Output of a DFT surrogate for real and hypothetical materials.

Cd3TeS2 (Cc, #9), (010) face by ML-r2SCAN -> valence band maximum below the vacuum level 5.9 eV